Properties predicted by machine learning for possibly hypothetical materials

According to ML-HSE06, orthorhombic C10H10AgSbF4P4S (space group P21212) has a predicted band gap of 3.53 eV. According to ML-r2SCAN+rVV10, RbGeBiBr6 (space group P312) has an electron effective mass of 0.79 electron masses. At the ML-r2SCAN with hybrid band edges level, a-InO1.29N0.14/3C-SiC (remark: a learned potential made the glass; this method failed a lab check) shows an electron barrier of -1.34 eV. According to ML-r2SCAN+rVV10, Re (0001) bonded to Ti2N (111) (anti-rutile structure) (remark: this method failed a lab check) has a work of separation of 3.87 J/m². At the ML-r²SCAN level, Ga7Nb18Bi36 (space group Pm) shows a bulk modulus of 64 GPa. According to ML-r2SCAN+rVV10, Si–P–Se glass (50 at.% Si, 16 at.% P and 34 at.% Se) (remark: a learned potential made the glass) has a Young's modulus of 41.2 GPa. At the ML-r²SCAN level, a (210) slab of tetragonal GaHf4Ge (space group P4/mcc) shows a surface energy of 2.17 J/m². At the ML-r2SCAN+rVV10 with HSE06 band edges level, R-3m SmSI (0001) with a Pnma Sr3SiO (010) overlayer (remark: 4f levels left out) shows a valence offset (film less substrate) of 2.75 eV. At the ML-r²SCAN level, Zn4Ga2O7 (space group P63/mmc) shows a predicted band gap of 1.42 eV. According to ML-HSE06 + spin-orbit coupling, the GaAs1−xSbx (x = 0.6875)/InxGa1−xSb (x = 0.125) interface, pseudomorphic on InAs(001) (remark: this method failed a lab check) has an electron barrier from the first layer into the second of 0.26 eV. According to ML-r²SCAN, Cu3Se2 on a 3C-SiC (001) substrate has an interface energy of 1.06 J/m². According to ML-r2SCAN+rVV10, triclinic Mn4Sb2Te7 (space group P-1) (remark: without LO-TO splitting) has a highest zone-center phonon of 180 cm⁻¹. At the ML-r2SCAN with HSE06 band edges level, Ni2Ga3 on a 3C-SiC (001) substrate (remark: this method failed a lab check) shows an electron barrier of 0.68 eV. At the ML-r²SCAN level, Fe–Y–Si glass (42 at.% Fe, 16 at.% Y and 42 at.% Si) (remark: a learned potential made the glass) shows a density of 5.41 g/cm³. At the ML-r²SCAN level, a (010) slab of orthorhombic Sc2MgS3 (space group Immm) shows a work function of 2.55 eV. At the ML-r2SCAN+rVV10 level, P-3m1 MgCl2 (0001) with an I41/amd TiO2 (101) overlayer (remark: this method failed a lab check) shows a work of separation of 0.22 J/m². At the ML-r²SCAN level, the dilute limit of S doping in hexagonal Zr (space group P63/mmc) shows a heat of solution from its element of -1.31 eV. According to ML-r2SCAN+rVV10 with HSE06 band edges, monolayer TiS3 on NiSi2(110) (remark: this method failed a lab check) has an electron barrier of 0.23 eV. According to ML-r2SCAN with HSE06's shift, amorphous B91Hf9 oxide (remark: a learned potential made the glass; this method failed a lab check) has a predicted Tauc gap of 6.95 eV. According to ML-r2SCAN+rVV10 with HSE06 band edges, a vanadium substitutional on Ti in monoclinic SnTiO3 (space group P21/m) (remark: further charges may be stable) has a transition level above valence band (0/-1) of 1.93 eV. At the ML-PBEsol level, hexagonal Cu2V2Ti7C7 (space group P63/mmc) shows a shear modulus of 118 GPa. At the ML-r²SCAN level, tetragonal Ta5Zn2O14 (space group P42/mnm) shows a bulk modulus of 210 GPa. According to ML-PBEsol, a (02-21) slab of rhombohedral Pd3Al2Nb3 (space group R-3) has a surface energy of 2.13 J/m². According to ML-r2SCAN+U, orthorhombic V3Al2SiO8 (space group Amm2) has a formation energy of -2.81 eV per atom. According to ML-r²SCAN, rhombohedral AlZn2Pd4Ca (space group R-3m) has a bulk modulus of 100 GPa. At the ML-r2SCAN+rVV10 level, monoclinic WRu4Sn2Se11 (space group Pc) shows a bulk modulus of 86 GPa. At the ML-r2SCAN+rVV10 level, Fm-3m PbS (110) with a P21/m NbSe3 (001) overlayer (remark: this method failed a lab check) shows a work of separation of 0.39 J/m². According to ML-r²SCAN, rhombohedral Al4SiCN4 (space group R3m) has a hole mass of 1.53 m_e. At the ML-r2SCAN+U level, RbScFeNiCl8 (space group Cmce) shows a hole mass of 18.6 m_e. At the ML-HSE06 + spin-orbit coupling level, the Ge1−xSnx (x = 0.125)/Si1−xGex (x = 0.125) interface, pseudomorphic on Si0.25Ge0.75(001) (remark: this method failed a lab check) shows a hole barrier from the first layer into the second of 0.86 eV. At the ML-r²SCAN level, orthorhombic Ta2YbK2O7 (space group Imm2) shows a plasma frequency of 1.13 eV. According to ML-HSE06, triclinic C14Li24N6Se12S2Zn (space group P-1) has a predicted band gap of 3.03 eV.